Properties predicted by machine learning for real and hypothetical materials (not first-principles results).

[ML-r2SCAN] a-Si-Al-Ba-O-N (cation ratio Si:Al:Ba = 61:35:4, N/(N+O) = 0.28) (remark: a learned potential made the glass): static dielectric constant = 7.1
[ML-r2SCAN] amorphous Si58Y22Al20 oxynitride with 55% N (remark: a learned potential made the glass): static dielectric constant = 11
[ML-r2SCAN] amorphous Hf58Al31Zr11 oxide (remark: a learned potential made the glass): static dielectric constant = 17
[ML-r2SCAN] amorphous Au67Zr23Si10 oxide (remark: a learned potential made the glass): static dielectric constant = 15
[ML-r2SCAN] amorphous Ni56La34Ti10 oxide (remark: a learned potential made the glass): static dielectric constant = 19
[ML-r2SCAN] a-SnZnSiOx (Sn:Zn:Si = 41:30:29) (remark: a learned potential made the glass): static dielectric constant = 11
[ML-r2SCAN] a-Sr–Hf–Se (27 at.% Sr, 26 at.% Hf and 47 at.% Se) (remark: a learned potential made the glass): static dielectric constant = 16
[ML-r2SCAN] a-Ge–Sb–Te–Se (55 at.% Ge, 11 at.% Sb, 28 at.% Te and 6 at.% Se) (remark: a learned potential made the glass): static dielectric constant = 29
[ML-r2SCAN] amorphous Si87K8Zn5 oxide (remark: a learned potential made the glass): static dielectric constant = 4.5
[ML-r2SCAN] a-Al-Si-Ta-O-N (cation ratio Al:Si:Ta = 57:33:10, N/(N+O) = 0.41) (remark: a learned potential made the glass): static dielectric constant = 10
[ML-r2SCAN] a-SnSiInGaOx (Sn:Si:In:Ga = 77:12:7:4) (remark: a learned potential made the glass): static dielectric constant = 13
[ML-r2SCAN] amorphous Si78Na12Re10 oxide (remark: a learned potential made the glass): static dielectric constant = 4.9
[ML-r2SCAN] a-Ge–Te–Se (9 at.% Ge, 68 at.% Te and 23 at.% Se) (remark: a learned potential made the glass): static dielectric constant = 27
[ML-r2SCAN] amorphous Al40Te25B21Ba14 oxide (remark: a learned potential made the glass): static dielectric constant = 10
[ML-r2SCAN] amorphous Al66La27Si7 oxide (remark: a learned potential made the glass): static dielectric constant = 13
[ML-r2SCAN] a-Si-B-O-N (cation ratio Si:B = 52:48, N/(N+O) = 0.55) (remark: a learned potential made the glass): static dielectric constant = 5.3